At the ML-r²SCAN level, C10H10N6O in C2/c shows a predicted least direct gap of 3.2 eV.